Fm-3m SnTe(100) on F-43m BeSe(110) | ML-r2SCAN+rVV10 (remark: this method failed a lab check) | work per unit area to separate the interface into two free surfaces 0.2 J/m^2
a-Sc₁₉.₂Si₁₃.₃Al₉.₂O₃₆.₈N₂₁.₆ | ML-DFT (r2SCAN) (remark: a learned potential made the glass) | ΔE_f -2.6 eV/atom
K2VSbSe2S3 (P21/m) | ML-r2SCAN+rVV10 | hole effective mass m_h* 2.6 m_0
Sr₂HfO₄ (strontium hafnium oxide) (I4/mmm), V_O center | ML-r2SCAN with HSE06 band edges (remark: further charges may be stable) | ε(+/0) − E_v 4.2 eV
Cu₃In₂GaSe₆ (copper indium gallium selenide) (C2) | ML-hybrid DFT (HSE06) | estimated electronic band gap 1.0 eV
ZrZn in contact with diamond(100) | ML-r2SCAN with HSE06 band edges (remark: this method failed a lab check) | n-type SBH 4.1 eV
amorphous Zr64Hf21Y11La4 oxynitride with 38% N | ML-r2SCAN+rVV10 (remark: a learned potential made the glass) | tensile modulus 141 GPa
crystalline Hf₃YN₄/a-HfSiO₄ interface, with 2 O/nm² at the interface | ML-DFT (r2SCAN) (remark: a learned potential made the glass) | work of separation W_sep without relaxation 3.0 J/m^2
a-Si₂₅.₅La₇.₇Al₁.₇O₆₅.₁ | ML-DFT (r2SCAN) (remark: a learned potential made the glass) | ΔE_f -3.1 eV/atom
intermetallic BaIr₂Al₂ (I4/mmm), Al–Ba antisite pair, charge: 0 | ML-DFT (r2SCAN) | swap energy ΔE_swap for two nearby atoms 4.4 eV
GdUH₂I₄ (P6̄m2) | ML-r2SCAN+rVV10 | hole effective mass m_h* 12 m_0
amorphous Al49Fe30Hf21 oxide | ML-r2SCAN+rVV10 (remark: a learned potential made the glass) | tensile modulus 137 GPa
rock salt-structured BaO(110)/Cu(111) interface | ML-r2SCAN+rVV10 with HSE06 band edges | n-type SBH 1.0 eV
Ba7SrSc4Ga4Se20 (P1) | ML-r2SCAN and r2SCAN+rVV10 | clamped-ion dielectric permittivity ε(∞) 6.3
P4/nmm SrHCl(001)/P6₃mc BeO(0001)A heterostructure | ML-r2SCAN+rVV10 with HSE06 band edges | band offset VBM(film) − VBM(substrate) 1.8 eV
Cs₄TlCl₃ (cesium thallium chloride) (P2₁) | ML-r2SCAN+rVV10 | shear modulus G 5 GPa
CaMg₂Mn₆P₆O₂₄ (P1̄) | ML-r2SCAN+U (remark: without LO-TO splitting) | highest phonon wavenumber at q = 0 (without LO–TO splitting) 1158 cm^-1
a-(Zr₀.₈₄Hf₀.₁Ge₀.₀₆)O₂ | ML-r2SCAN+rVV10 (remark: a learned potential made the glass) | energy of formation -3.6 eV/atom
amorphous Ga82La18 oxide | an ML model of a learned potential | mass density 4.7 g/cc
Fr₂Cu₃P₄O₁₂F₄ (P2₁/c), temp. 300 K | ML-DFT (r2SCAN) | isotopically pure lattice thermal conductivity 0.8 W/(m·K)
Ca₂Hf₉ZnGe₉ (calcium hafnium zinc germanide) (P4/mbm) | ML-DFT (r2SCAN) | ΔE_f -0.7 eV/atom
Ca(001) on SiO2(101) (α-cristobalite structure) | ML-r2SCAN+rVV10 with HSE06 band edges | n-type SBH 1.9 eV
a-(Ga₀.₆₉Al₀.₃₁)₂O₃ | ML-DFT (r2SCAN) (remark: a learned potential made the glass) | estimated band gap E_g including band-tail states 3.3 eV
BaSi7N10 (Pc), Mg on Si's site | ML-r2SCAN with HSE06 band edges (remark: further charges may be stable) | ε(0/-) − E_v 1.2 eV